Surrogate-model predictions

With ML-estimated r2SCAN+rVV10, we obtain for FeAl6(001) [Cmcm] on top of MoS2(0001) [P63/mmc] (remark: this method failed a lab check: work of separation) a work of separation per unit area of 0.7 J/m². Calculations on TaSb2(001) [C2/m] on top of SrSb2O6(10-11) [P-31m] with ML-estimated r2SCAN+rVV10 (remark: this method failed a lab check: work of separation) yield a work of separation per unit area of 3.07 J/m². Calculations on NbIr3(111) [Pm-3m] on top of InPS4(100) [I-4] with ML-estimated r2SCAN+rVV10 (remark: this method failed a lab check: work of separation) yield a work of separation per unit area of 1.85 J/m². With ML-estimated r2SCAN+rVV10, we obtain for R-3m SrSn2As2(0001) on R-3 ZnGeO3(0001) (remark: this method failed a lab check: work of separation) a work of separation per unit area of 0.47 J/m². With ML-estimated r2SCAN+rVV10, we obtain for I41/amd Sn(101) on Fm-3m YH2(111) a work of separation per unit area of 1.38 J/m². Calculations on TaGe2(10-10) [P6222] on top of ZnGeAs2(110) [I-42d] with ML-estimated r2SCAN+rVV10 (remark: this method failed a lab check: work of separation) yield a work of separation per unit area of 1.59 J/m². With ML-estimated r2SCAN+rVV10, we obtain for HfTe2(0001) [P-3m1] on top of TaP(001) [I41md] a work of separation per unit area of 1.92 J/m². Calculations on Pm-3m PaIr3(100) on P-4m2 InGaSb2(001) [zincblende (100)] with ML-estimated r2SCAN+rVV10 (remark: this method failed a lab check: work of separation) yield a work of separation per unit area of 3.22 J/m².